A fitted model's guesses:

crystal	symmetry	system	method	remark	result
BaSrSi	Pnma	at 300 K	ML-r2SCAN	-	percentage contribution of tunneling to thermal conductivity 9.2
PtAs2S6	R3, no. 146	-	ML-r2SCAN+rVV10 shifted to the HSE06 gap	-	birefringence in the long-wavelength limit 0.36
Ca2IrCu2	C2/c	-	ML-r2SCAN	-	E_coh with spin-orbit coupling 3.91 eV per atom
C6S3N6	P6_3/m, no. 176	-	ML-r2SCAN+rVV10	-	equivalent Debye temperature for the first phonon frequency moment 1173 K
Ca6Ga7Ge12	I4/mmm, no. 139	-	ML-r2SCAN	probably metallic, and in good metals electrons carry most of the heat	κL,min 0.692 W m-1 K-1
Ba2MgCu3Sn4	P-4m2, no. 115	-	ML-r2SCAN	-	ratio of bulk modulus to shear modulus 1.90
Mg3Ga3TaHf2O14	P321, no. 150	-	ML-r2SCAN	-	maximum energy harvesting figure of merit 2.24 GPa
Ba6Sn2Ge	C2221	-	ML-r2SCAN	-	specific heat capacity at constant volume cV (T = 298 K) 0.196 J g⁻¹ K⁻¹
Cd30SnSe21S11	Cm	(101) surface	ML-r2SCAN	-	occupied surface-state energy referenced to the valence band top 0.307 eV
Sr5H8BrNO3	P2_12_12_1, no. 19	-	ML-r2SCAN+rVV10 shifted to the HSE06 gap	-	zero-frequency electronic refractive index 1.75
Ca8LaNdB6O20	P-1, no. 2	-	ML-r2SCAN	-	vibrational free energy F_vib at T = 600 K -21 meV/atom
CoScZrO5	P2_1/c, no. 14	-	ML-r2SCAN+U and HSE06	-	total IR intensity 9123 km/mol
BaCaAgAu	P-1	-	ML-r2SCAN	-	daylight transmittance of a 10 nm film 45.7 %
Y2SiNi3Te3Pd5	P-1, no. 2	-	ML-r2SCAN	-	Poisson's coefficient ν 0.356
Fe3Be	P4/mmm	-	ML-r2SCAN	-	density of states at the Fermi level 0.517 per eV per atom
Tl2UW2O8	P-1, no. 2	-	ML-r2SCAN shifted to the HSE06 gap	-	birefringence in the long-wavelength limit 0.171